Formula  Theory  Remark  Estimated band gap (tail states excluded) [eV]
amorphous As43Ge17Te31Se9  ML-HSE  a learned potential made the glass  1.50